Machine-learning estimates, not calculations

Crystal & Space group & System & Functional & Remark & Result \\
\hline
4H-SiC & P63mc & complex of a beryllium atom occupying a silicon site and an indium atom occupying a silicon site & ML-predicted HSE06 & shallow levels aren't counted & -2/-3 level, VBM-referenced 1.82 eV \\
baddeleyite-type HfO2 & - & Na-on-Hf substitution and a single Cu interstitial side by side & ML-predicted HSE06 & - & energy lowering upon pairing, Na_Hf(0) + Cu_i(+2) → Na_Hf–Cu_i(+2) 1.05 eV \\
corundum (Al$_{2}$O$_{3}$) & - & O-site Si neighboring an interstitial vanadium atom & ML-predicted HSE06 & shallow levels aren't counted & transition level ε(1−/2−) measured from the VBM 7.36 eV \\
beta-Ga2O3 & - & Se on O's site next to interstitial Be & ML-estimated HSE06 & shallow levels aren't counted & energy of the +6/+4 transition above the valence band top 0.27 eV \\